MgZrNi2Sb2 [I-42d], interstitial Ni, in the growth that favours it most; ML-r2SCAN with HSE06 band edges (remark: further charges may be stable); formation energy (E$_{F}$ = E$_{g}$/2) 1.7 eV
ordered Cd$_{0.5}$Zn$_{0.5}$SiP$_{2}$ [I-4], N interstitial; an ML model of the study of a defect (r2SCAN, against HSE06's band edges) (remark: further charges may be stable); defect formation energy E$_{f}$ (E$_{F}$ at midgap, most favorable chemical potentials) 3.1 eV